# Values estimated by a neural network

[ML-RPBE] Fe4Al2GeSi2 (Cmcm), (010) surface: RPBE ΔE_ads(*H) = -0.21 eV
[ML-HSE06 hybrid DFT] Sr4Ce4O11(O2) (Pm, No. 6): estimated band gap = 3.89 eV
[ML-r2SCAN+rVV10] non-crystalline Ge-S-Se-Sb (31 at.% S, 19 at.% Se and 15 at.% Sb, balance Ge) (remark: a learned potential made the glass): density = 4.28 g/cm^3
[ML-HSE06 with spin–orbit coupling] Al0.9375In0.0625As/GaSb0.6875As0.3125 heterojunction, strained to GaAs (001) (remark: this method failed a lab check): conduction band lineup (GaAs0.3125Sb0.6875 measured from In0.0625Al0.9375As) = 0.08 eV